Properties predicted by machine learning for possibly hypothetical materials (not calculations):

[ML-r²SCAN+rVV10] ZrPd2 [I4/mmm], (110) face: electron work function = 4.14 eV
[ML-DFT-r2SCAN] ScCrF6 [R-3] (remark: without LO-TO splitting): highest Γ-point phonon frequency = 631 cm^-1
[ML-r²SCAN+rVV10 on a learned potential's paths] BaSr2Be6As6 [P-31m], migration of the Sr interstitial, ion charge: 3, path: the easiest: migration energy barrier = 0.93 eV
[ML-DFT-HSE06] Na3AsS4 (sodium thioarsenate) [I-43m]: optical dielectric constant = 4.07
[ML-DFT-r2SCAN] Pb3Ru gate electrode on a-Al2O3 (remark: a learned potential made the glass): unrelaxed Wad = 0.22 J/m2
[ML-r²SCAN+rVV10] Be8Ge9As7P9 [I212121]: bulk modulus B = 85 GPa
[ML-DFT-r2SCAN] HoHf2NbCuPb2 [P4/mmm], (101) surface: surface energy γ = 1.43 J/m2
[ML-DFT-r2SCAN] ZrRuSi on β-Ga2O3(001): energy per unit interface area = -0.82 J/m2
[ML-r²SCAN+rVV10 with HSE06 band edges] MnTiO3(10-14) (R-3)/Li3NbO4(110) (I-43m): ΔEv (MnTiO3 relative to Li3NbO4) = 1.49 eV
[ML-DFT-r2SCAN] C22H24CdCl2N8O2S2 [P-1], (12-1) face: surface energy γ = 0.09 J/m2
[ML-DFT-r2SCAN] Bi3SbSe3 [R3m]: bulk modulus B = 26.3 GPa
[ML-r²SCANh] C14H6N2O4 [P-1]: optical dielectric constant = 3.29